{"compound": "La3NiO", "space_group": "Pnma", "method": "ML-r2SCAN", "elastic constant C13 [GPa]": 48}